According to ML-r²SCAN+U, As16Ba7CuFe8O44 [Amm2] (remark: without LO-TO splitting) has a highest-frequency Γ mode without LO–TO splitting of 849 1/cm.